tetragonal Li$_{8}$N$_{2}$Te (space group I4$_{1}$md), point defect V$_{\mathrm{Li}}$, growth conditions most conducive to defect formation
functional: ML-r2SCAN with HSE06 band edges
remark: further charges may be stable
formation energy with the Fermi level at midgap: 0.28 eV

amorphous P2O5 on monolayer WS2
functional: ML-r2SCAN with hybrid band edges
remark: a learned potential made the glass; this method failed a lab check
electron barrier height: 2.28 eV